* BiAuSnTe3 [P21/m], at 300 K: ML-DFT (r2SCAN) frequency at 50% cumulative lattice thermal conductivity 21.8 cm^-1
* Ta4AlC3(0001)/Si2CN4(100) contact: ML-r2SCAN+rVV10 with HSE06 band edges (remark: this method failed a lab check) Schottky barrier Φ_p 3.02 eV